| compound | symmetry | system | method | ionisation energy [eV] |
|---|---|---|---|---|
| NaZnP (sodium zinc phosphide) | P4/nmm | (001) slab | ML-DFT (r2SCAN) | 2.40 |
| Li₂ZrO₃ (lithium zirconium oxide) | C2/c | (131) slab | ML-DFT (r2SCAN) | 5.71 |